Within ML-DFT-PBEsol, MgTi2Ta2N5 (R-3m, #166) is found to have a phonon-limited resistivity at 300 K of 44.4 μΩ cm.
FeNi3 (I4/mmm, #139) was studied in ML-DFT-PBEsol, where its phonon-limited resistivity at 300 K equals 2.25 μΩ cm.
Within ML-DFT-r2SCAN, YRu2In (Pmma) is found to have a phonon-limited resistivity at 300 K of 44.7 μΩ cm.
Within ML-DFT-r2SCAN, CoNiGa4 (Fm-3m) is found to have a phonon-limited resistivity at 300 K of 11.0 μΩ cm.